Surrogate-model predictions for possibly hypothetical materials (not calculations).

Formula & Symmetry & Functional & Hole mass (along c) [m_e] \\
\hline
PdS & No. 84 & ML-r²SCAN & 1.56 \\
Sm3TmH12O12 & P32 & ML-r2SCAN+rVV10 & 4.3 \\
La4AsP2N & No. 63 & ML-r2SCAN+rVV10 & 0.57 \\
Mg11Cu4O24 & No. 88 & ML-r²SCAN & 7.4 \\
CsLiMgS2 & Cmme & ML-r2SCAN+rVV10 & 2.08 \\
Ca5Sb4 & No. 64 & ML-r2SCAN+rVV10 & 0.31 \\
NaTlThS3 & No. 63 & ML-r2SCAN+rVV10 & 1.13 \\
LiCl·2H2O & No. 14 & ML-r²SCAN & 5.8 \\